To the reader: each result here is what a machine-learned model estimates the named functional would give, not a calculation or measurement. Some random noise has been added.

The binding energy E_b (positive means attraction) for neutral defects for a S interstitial defect paired with a Hf interstitial defect in zinc-blende boron nitride, according to ML-estimated HSE06, is 4.6 eV.
Our ML-estimated HSE06 estimate of the binding energy (positive if they attract) (between neutral defects) for the Ti(i)–Y(Al) complex in θ-Al2O3 (C2/m, monoclinic) is 0.5 eV.
For Si on Cu's site next to interstitial Hf in Cu2O (Pn-3m), ML-estimated HSE06 gives the E<sub>bind</sub> (positive if bound) for neutral pair from neutral constituents as about 1.86 eV.
This section concerns the complex formed by a vacancy on the Te sublattice and Cd-site Ta in zinc-blende CdTe, whose binding energy (positive if they attract) (between neutral defects) in ML-estimated HSE06 is 0.84 eV.
With exchange and correlation described by ML-estimated HSE06, the binding energy (positive if they attract) (between neutral defects) for the complex formed by Sn on the Ge site and P on the O site in rutile GeO2 is 0.21 eV.
When Sb at a site normally held by S paired with an adsorbed Mo atom at nearest-neighbour distance in ML MoS2 is treated with ML-estimated HSE06, the neutral complex binding energy is 1.7 eV.
ML-estimated HSE06 | a Cl–H defect pair (Cl_O–H_i) in rutile (TiO2) | binding energy Eb (neutral defects, positive means attraction) | about 0.1 eV
Here the binding energy of the complex (positive means attraction) for neutral pair from neutral constituents for a vacancy of O next to Na on Hf's site in HfZrO4 (Pc, an ordered alloy) is given by ML-estimated HSE06 as 7.4 eV.
What does ML-estimated HSE06 give for the pair binding energy (neutral defects, isolated defects minus complex) of the Hfᵢ–Scᵢ complex in 2H-WS₂ (No. 194)? 0.29 eV.
Density functional theory with ML-estimated HSE06 puts the E<sub>bind</sub> for neutral pair from neutral constituents (> 0 is attractive) for H<sub>i</sub>–N<sub>i</sub> in CuAu-I ordered GaInAs<sub>2</sub> (alloy with ordered site occupancy) at 2.6 eV.
With exchange and correlation described by ML-estimated HSE06, the Eb (energy cost of separating the pair) for neutral pair from neutral constituents for an interstitial tungsten atom neighboring an interstitial cobalt atom (W_{i}–Co_{i}) in tetragonal SnO is 0.9 eV.
Method: ML-estimated HSE06; property: pairing energy (neutral pair from neutral constituents, energy cost of separating the pair); structure: a Cl-on-O substitution complexed with F at an interstitial site in B1 MgO; value: 3.89 eV.
The ML-estimated HSE06 E<sub>b</sub> (> 0 is attractive) for neutral defects for the Sb<sub>P</sub>–Sb<sub>P</sub> complex in ZB indium phosphide is 0.4 eV.
Evaluating the association energy for neutral defects (energy released on pairing) for a Co atom occupying a B lattice site next to interstitial Hf (Co_B–Hf_i) in zinc blende BN with ML-estimated HSE06 gives 5.12 eV.
System: Cd on B's site next to F on As's site in cubic BAs (F-43m); functional: ML-estimated HSE06; binding energy (positive if they attract) (between neutral defects): 3.02 eV.
